Surrogate-model predictions

crystal, symmetry, system, theory, result
HfO2, Pca21, "Pd migration by the interstitial mechanism, polar orthorhombic, charge +2", surrogate r2SCAN, migration enthalpy 2.17 eV
zinc-blende SiGe, -, "nearest-neighbour pair of the Be-on-Si substitution and an extra Li atom between lattice sites, an ordered alloy", ML-HSE06, binding energy in the neutral charge state 1.92 eV